Estimated by a model fitted to DFT

C2/m Nb6C5(110) on P4/mmm MnGa(001) | estimated r²SCAN+rVV10 | interfacial work of separation 3.92 J/m2